Machine-learning estimates, not calculations

- rhombohedral Ni3Se2(10-11) grown on rhombohedral KHoS2(10-14): ML-r²SCAN+rVV10 (remark: this method failed a lab check: work of separation) work of separation per unit area 0.96 J m⁻²
- Pb(111) coating on monoclinic tungsten trioxide-structured WO3(010): ML-r²SCAN+rVV10 (remark: this method failed a lab check: a work of adhesion's change between two substrates) interface separation energy 0.47 J m⁻²
- I4/mcm TiSb2(112) on Pm-3m HfIr3(100): ML-r²SCAN+rVV10 work of separation per unit area 3.97 J m⁻²
- P63/mmc Zn(0001) on Pm-3m LaPb3(110): ML-r²SCAN+rVV10 work of separation per unit area 1.24 J m⁻²
- cubic Ir(110) grown on cubic CaO(100): ML-r²SCAN+rVV10 (remark: this method failed a lab check: work of separation) work of separation per unit area 1.22 J m⁻²
- P-6m2 NbN(10-11) on Pnma SnSe(100): ML-r²SCAN+rVV10 (remark: this method failed a lab check: work of separation) work of separation per unit area 2.01 J m⁻²
- trigonal Sb2Te(0001) grown on CrSi2-type TaGe2(0001): ML-r²SCAN+rVV10 work of separation per unit area 1.13 J m⁻²
- cubic CoSi2(110) grown on rhombohedral Sb2Te3(0001): ML-r²SCAN+rVV10 (remark: this method failed a lab check: work of separation) work of separation per unit area 0.94 J m⁻²
- rhombohedral Sb(0001) grown on B2 PrCd(110): ML-r²SCAN+rVV10 work of separation per unit area 1.2 J m⁻²
- Pm-3m YPd3(111) on Fd-3m MgAl2O4(111): ML-r²SCAN+rVV10 (remark: this method failed a lab check: work of separation) work of separation per unit area 2.94 J m⁻²
- MAX-phase Ti2GaN(0001) grown on tetragonal CuAl2(101): ML-r²SCAN+rVV10 work of separation per unit area 3.92 J m⁻²
- cubic ThN(100) grown on fluorite-type PtIn2(110): ML-r²SCAN+rVV10 work of separation per unit area 2.02 J m⁻²
- Cu3Au-type VIr3(100) grown on cubic HfW2(111): ML-r²SCAN+rVV10 work of separation per unit area 6.44 J m⁻²
- Os(0001) coating on Al-terminated γ-LiAlO2-structured LiAlO2(101): ML-r²SCAN+rVV10 (remark: this method failed a lab check: a work of adhesion's change between two substrates) interface separation energy 1.72 J m⁻²
- cubic RhSi(110) grown on monoclinic La2SiO5(010): ML-r²SCAN+rVV10 (remark: this method failed a lab check: work of separation) work of separation per unit area 1.01 J m⁻²
- orthorhombic Rb2P3(111) grown on cubic CsPbBr3(100): ML-r²SCAN+rVV10 work of separation per unit area 0.55 J m⁻²
- fcc Cu(111) grown on trigonal SnS2(0001): ML-r²SCAN+rVV10 (remark: this method failed a lab check: work of separation) work of separation per unit area 1.1 J m⁻²
- tetragonal HfSiS(001) grown on trigonal Pr2O2S(01-11): ML-r²SCAN+rVV10 (remark: this method failed a lab check: work of separation) work of separation per unit area 0.46 J m⁻²
- monoclinic Hf2Te(001) grown on TiO2(100) [P42/mnm]: ML-r²SCAN+rVV10 (remark: this method failed a lab check: work of separation) work of separation per unit area 1.2 J m⁻²
- tetragonal Pd4Se(001) grown on D03 LaMg3(100): ML-r²SCAN+rVV10 work of separation per unit area 4.06 J m⁻²
- Ir(111) on VSi2(0001) (C40 structure): ML-r²SCAN+rVV10 (remark: this method has passed no lab check, and failed one on pairs that react) interface separation energy 5 J m⁻²
- Fm-3m Al(100) on Pnnm InS(010): ML-r²SCAN+rVV10 (remark: this method failed a lab check: work of separation) work of separation per unit area 1.12 J m⁻²
- cubic V3Si(110) grown on FeSi-type PdGa(110): ML-r²SCAN+rVV10 work of separation per unit area 4.72 J m⁻²
- cubic CoSi2(110) grown on rhombohedral CaPtF6(01-12): ML-r²SCAN+rVV10 (remark: this method failed a lab check: work of separation) work of separation per unit area 1.46 J m⁻²
- B2 NdHg(111) grown on Fe2P-type Pd2Si(11-21): ML-r²SCAN+rVV10 work of separation per unit area 2.51 J m⁻²
- Pnma YScO3(110) on Pnna BiTaO4(010): ML-r²SCAN+rVV10 work of separation per unit area 1.25 J m⁻²
- fcc Cu(111) grown on trigonal Ag2F(01-11): ML-r²SCAN+rVV10 work of separation per unit area 1.99 J m⁻²
- Pnma Sr2Si(001) on F-43m GaAs(100): ML-r²SCAN+rVV10 work of separation per unit area 1.44 J m⁻²
- Immm V3B4(112) on Pnnm CaBr2(100): ML-r²SCAN+rVV10 (remark: this method failed a lab check: work of separation) work of separation per unit area 0.74 J m⁻²
- Pm-3m Ni3Si(100) on Pnma NiSi(001): ML-r²SCAN+rVV10 work of separation per unit area 4.56 J m⁻²
- tetragonal MnIr(110) grown on antifluorite Rh2P(110): ML-r²SCAN+rVV10 work of separation per unit area 4.09 J m⁻²
- Pm-3m NbO(110) on Fm-3m NbN(100): ML-r²SCAN+rVV10 work of separation per unit area 1.88 J m⁻²